These calculated values have been blurred a little, so none is exact.

For a system consisting of gallium at the zirconium position in baddeleyite (zirconium dioxide) (remark: the host may rearrange around Ga_Zr(+1); the host may rearrange around Ga_Zr(+2)), the approximate PBE0 E(+/2+) - E_VBM is about -0.09 eV.
We report the approximate HSE06 migration barrier within the (0 0 1) plane for migration of the sulfur interstitial in SiC (silicon carbide) (P6₃mc, 4H, doubly positive, unpaired electrons: 2) (remark: The search reached its limit of time before it had tried every likely hop, so a lower path is likelier than usual; In r2SCAN, with 0 unpaired electrons, a form that isn't compact lies up to 1.0 eV below the one that the barrier counts from; In r2SCAN, in the spin of this record, a form with the displaced host atom further from the guest, or the host further rearranged, lies up to 0.4 eV below the lowest compact form; If the spin changes on the way, to 0 unpaired electrons, the barrier in r2SCAN could be as low as 2.37 eV; If the spin changes on the way, to 0 unpaired electrons, the barrier in HSE06 could be as low as 2.30 eV) as about 2.71 eV.
The table lists the approximate HSE06 E(2+/3+) - E_VBM for scandium at the gallium position next to a nitrogen vacancy in wurtzite gallium(III) nitride (P6₃mc) as -0.01 eV.
In the case of carbon occupying Ge or Si lattice sites at the interface of Si₀.₇₅Ge₀.₂₅ on (001)-oriented silicon (areal density 1.69 × 10¹⁴ cm⁻²) (remark: the alloy is an ordered stand-in), the substitutional impurity energy in the third atomic plane of silicon, referenced to the principal interface site from approximate HSE06 is about 0.0 eV.
The approximate r²SCAN result for the Eb (Se_As• + Si_As′ → (Se_As–Si_As)×, > 0 is attractive) of Se on As's site next to Si on As's site in zinc-blende GaAs (F-43m) is 0.34 eV.
For S in place of Si at the interface of GaP on Si(001) (1.69×10¹⁴ per cm²), the interfacial segregation energy (Si bulk reference) at the approximate HSE06 level of theory is about -0.36 eV.
Approximate r2SCAN+rVV10 with HSE06 band edges predicts the barrier height for electrons going from In₂Se₃-tet to PtO₂ for the 2D heterostructure PtO₂/In2Se3-tet to be -0.27 eV.
Checked the approximate r2SCAN with HSE06 band edges Schottky barrier Φp for Mg₂Y on a ZnTe(001) substrate (remark: this method failed its lab check) and got about 0.8 eV.
At the approximate dielectric-dependent hybrid+SOC level, the barrier height for electrons going from β-Al₀.₂₅In₀.₅Ga₁.₂₅O₃ to β-Al₁.₂₅In₀.₅Ga₀.₂₅O₃ for the interface of β-Al₀.₂₅In₀.₅Ga₁.₂₅O₃ with β-Al₁.₂₅In₀.₅Ga₀.₂₅O₃, coherently strained to (010)-oriented β-Al₀.₂₅In₀.₅Ga₁.₂₅O₃ is about 0.7 eV.
The barrier height for holes going from CaSnO₃ to Sb₂Se₃ that approximate r2SCAN+rVV10 with HSE06 band edges assigns to the orthorhombic CaSnO₃(001)/orthorhombic Sb₂Se₃(100) interface is about -2.85 eV.
